Neural-network predictions for real and hypothetical materials (not first-principles results)

When a (01-11)-oriented N2 Sr1 Zn2 surface (P-3m1, No. 164) is calculated with ML-r²SCAN, the ionization potential is 2.97 eV.
When a (100)-oriented Ag1 Al1 Se4 Sn1 surface (I-4, No. 82) is calculated with ML-r²SCAN+rVV10, the ionization potential is 6.03 eV.
When the (001) surface of AgSr2Cl5 (Cmcm) is calculated with ML-r²SCAN, the ionization potential is 6.83 eV.
When a (111)-oriented Fr2 N4 O14 U1 surface (P21/c, No. 14) is calculated with ML-r²SCAN+rVV10, the ionization potential is 7.09 eV.
We ran ML-r²SCAN on the (100) surface of Ba2Er4Ni5Ru3O19 (P21/c) (remark: 4f levels left out) and found that its ionization potential is 3.17 eV.
When a (0001)-oriented Be1 O3 Sn1 surface (R-3, No. 148) is calculated with ML-r²SCAN, the ionization potential is 7.18 eV.
We ran ML-r²SCAN on a (0001)-oriented B1 Cl1 Li2 O2 surface (R-3m, No. 166) and found that its ionization potential is 7.77 eV.
We ran ML-r²SCAN on a (100)-oriented Li2 S2 Sr1 surface (I41/amd, No. 141) and found that its ionization potential is 5.07 eV.
When a (11-22)-oriented Ba1 K2 O2 surface (P-3m1, No. 164) is calculated with ML-r²SCAN, the ionization potential is 2.20 eV.
When the (10-14) surface of SrBaS2 (R-3m) is calculated with ML-r²SCAN, the ionization potential is 4.55 eV.
When a (221)-oriented Ca1 Na5 P4 Ta1 surface (Cc, No. 9) is calculated with ML-r²SCAN, the ionization potential is 3.01 eV.
We ran ML-r²SCAN+rVV10 on a (001)-oriented H6 Hg2 N2 O1 surface (P21/c, No. 14) and found that its ionization potential is 5.40 eV.
We ran ML-r²SCAN on the (100) surface of Tb2PtO5 (P21/c) (remark: 4f levels left out) and found that its ionization potential is 4.46 eV.
We ran ML-r²SCAN+U+rVV10 on a (100)-oriented Co2 O7 Pr2 surface (Fd-3m, No. 227) (remark: 4f levels left out) and found that its ionization potential is 4.80 eV.
When the (100) surface of AgSbS2 (P21/c) is calculated with ML-r²SCAN, the ionization potential is 5.41 eV.
When a (11-20)-oriented As3 Mg1 P1 Te4 surface (R3, No. 146) is calculated with ML-r²SCAN, the ionization potential is 5.10 eV.
We ran ML-r²SCAN on a (102)-oriented ordered MgGe0.5Si0.5N2 surface (P21, No. 4) and found that its ionization potential is 4.74 eV.
We ran ML-r²SCAN on a (221)-oriented F8 Hg3 Pb1 surface (Pm-3m, No. 221) and found that its ionization potential is 7.35 eV.
We ran ML-r²SCAN on a (011)-oriented Al3 C3 Dy1 surface (Pnma, No. 62) (remark: 4f levels left out) and found that its ionization potential is 3.96 eV.
When a (211)-oriented F6 Tl2 Zr1 surface (P42/mnm, No. 136) is calculated with ML-r²SCAN, the ionization potential is 7.40 eV.
We ran ML-r²SCAN on a (111)-oriented Er1 O12 Sc7 surface (C2/c, No. 15) (remark: 4f levels left out) and found that its ionization potential is 6.27 eV.
We ran ML-r²SCAN+rVV10 on a (11-1)-oriented Al2 P4 Sr3 surface (C2/c, No. 15) and found that its ionization potential is 3.95 eV.
We ran ML-r²SCAN on a (010)-oriented beta-FeSi2 surface and found that its ionization potential is 4.96 eV.
When a (102)-oriented Ag1 Ba1 F1 O1 surface (P4/nmm, No. 129) is calculated with ML-r²SCAN+rVV10, the ionization potential is 3.83 eV.
We ran ML-r²SCAN on a (001)-oriented ordered KGa0.5Al0.5Se2 surface (C2/c, No. 15) and found that its ionization potential is 5.10 eV.
When a (100)-oriented Cs1 Sc3 Te5 surface (C2/m, No. 12) is calculated with ML-r²SCAN, the ionization potential is 3.59 eV.
When a (110)-oriented Ge3 O12 Si1 Sn2 surface (Cmm2, No. 35) is calculated with ML-r²SCAN, the ionization potential is 7.90 eV.
When the (21-31) surface of Na2GaIO6 (R3) is calculated with ML-r²SCAN, the ionization potential is 5.74 eV.
When the (11-1) surface of Cs3Sr18Zn6Si6As10Au3 (C2/c) is calculated with ML-r²SCAN, the ionization potential is 2.68 eV.
We ran ML-r²SCAN on a (11-1)-oriented Co1 Cs1 F6 surface (R-3m, No. 166) and found that its ionization potential is 8.88 eV.
We ran ML-r²SCAN+rVV10 on a (110)-oriented Li1 Mo1 O16 Re1 Tl6 surface (C2/c, No. 15) and found that its ionization potential is 7.01 eV.
When the (110) surface of Ca3O2S (Cmc21) is calculated with ML-r²SCAN, the ionization potential is 4.49 eV.